Output of a DFT surrogate (not calculations).

With ML-r2SCAN, we obtain for the molybdenum nitride MoN₂ [#227] an estimated band gap of 0.38 eV.
Calculations on the V(110)/ML WSe₂ contact with ML-r2SCAN+rVV10 with HSE06 band edges (remark: this method failed a lab check) yield an electron barrier of 0.82 eV.
Calculations on an amorphous SiO₂–HfO₂ dielectric stack incorporating an interlayer of phosphorus oxide with ML-r2SCAN (remark: a learned potential made the glass; this method failed a lab check; the HfO2 is largely crystalline) yield a threshold shift of -0.478 V.
With ML-r2SCAN, we obtain for the amorphous HfSiO₄–CaPt interface (remark: a learned potential made the glass) a unrelaxed work of separation of 1.84 J/m².
With ML-r2SCAN+rVV10 with HSE06 band edges, we obtain for a Pa-3 SrN₂O₆(111)/R-3m RbHoSe₂(11-20) heterostructure, lattice match 2 (remark: 4f levels left out) a valence offset (film less substrate) of -4.40 eV.
With ML-r2SCAN+U+rVV10, we obtain for VI2 [I4/m] a mean electron effective mass of 3.3 electron masses.
Calculations on C2H9BrFeN3O3S [P-1] with ML-r2SCAN+rVV10 yield a mean electron effective mass of 26.4 electron masses.
Calculations on Al₂₉.₅Ga₆.₇Sn₃.₁O₆₀.₆ glass with ML-r2SCAN+rVV10 (remark: a learned potential made the glass) yield a Young's modulus of 155 GPa.
Calculations on the aluminum sulfide AlS [#166] with an ML model of a calculation of effective masses (r2SCAN on HSE06+D3's structure, without spin-orbit coupling) yield a mean hole mass of 0.61 mₑ.
Calculations on AgPdPS₂ [#3] with ML-r2SCAN yield a bulk modulus of 68 GPa.
Calculations on the amorphous HfO₂–Ti₃V interface with ML-r2SCAN (remark: a learned potential made the glass) yield a unrelaxed work of separation of 4.18 J/m².
Calculations on a TiN(001)/LiNbO₃(11−20) stack with ML-r2SCAN+rVV10 with HSE06 band edges yield an electron barrier of 0.77 eV.
Calculations on GaAs(110) with a TiNi₃ overlayer with ML-r2SCAN yield an interface energy of 1.14 J/m².
Calculations on V₂O₃(OH)₂ [#12] with ML-r2SCAN+U yield a hole mass of 3.8 m_e.
Calculations on Zn solute in Ru at 550 K with ML-r2SCAN yield a free energy of segregation to grain boundaries of -0.47 eV.
With ML-r2SCAN, we obtain for BeZnSi₂P₄ [#121] an estimated band gap of 1.12 eV.
Calculations on W on Ta's site in SrGaTaO5 [C2/c] with ML-HSE06 (remark: further charges may be stable) yield a transition level above valence band (+1/0) of 3.77 eV.
Calculations on Li₃Y₂B₃P₂S₁₄ [#15] with ML-r2SCAN yield an estimated band gap of 2.61 eV.
Calculations on gallium-antimony-tellurium-selenium glass (10 at.% Ga, 8 at.% Sb, 27 at.% Te and 55 at.% Se) with ML-r2SCAN+D3 (remark: a learned potential made the glass) yield an estimated gap without tail states of 1.05 eV.
With ML-HSE06, we obtain for Cu_Sn in K₂ZnSnSeS₃ [#1] (remark: further charges may be stable) a transition level above valence band (0/-1) of 1.04 eV.
Calculations on intermetallic YPt₃Fe₂ [#194] with ML-r2SCAN yield a shear modulus of 64 GPa.
With ML-r2SCAN with HSE06 band edges, we obtain for N_O in calcium tin oxide Ca₂SnO₄ [#55] (remark: further charges may be stable) a transition level above valence band (0/-1) of 2.43 eV.
Calculations on the (10-1) face of Y₃Ge₂S₈I [#4] (from the bulk band edges) with ML-r2SCAN yield an ionization potential of 6.59 eV.
With ML-r2SCAN, we obtain for Ta₂₃.₈Al₆.₇O₆₉.₅ glass (remark: a learned potential made the glass) a static dielectric constant of 15.1.
Calculations on La₂₆.₆Al₁₁.₆Ti₄.₇O₃₈.₃N₁₈.₉ glass with ML-r2SCAN (remark: a learned potential made the glass) yield a formation energy of -2.65 eV/atom.
Calculations on Ti2Nb4Ga9Ir3 [P63/mmc] with ML-r2SCAN yield a plasma frequency of 2.23 eV.
With ML-r2SCAN+rVV10, we obtain for the (100) face of H₁₈C₁₆BrN₅ [#14] an ionization potential of 5.08 eV.
Calculations on RhTi7(CO3)16 [P-1] with ML-r2SCAN yield a hole mass of 15.1 m_e.
Calculations on a Cu₃Au(111)/MgSiN₂(010) stack with ML-r2SCAN+rVV10 with HSE06 band edges yield an electron barrier of 3.07 eV.
Calculations on Co₂B₂S₅ [#2] with ML-r2SCAN+U (remark: without LO-TO splitting) yield a highest zone-center phonon frequency of 1003 cm⁻¹.
Calculations on ZnSe(001) with a CuZn overlayer with ML-r2SCAN yield an interface energy of 1.02 J/m².
Calculations on Y_S in yttrium copper sulfide YCuS₂ [#122] with ML-r2SCAN+rVV10 with HSE06 band edges (remark: further charges may be stable) yield a transition level above valence band (0/-1) of 2.05 eV.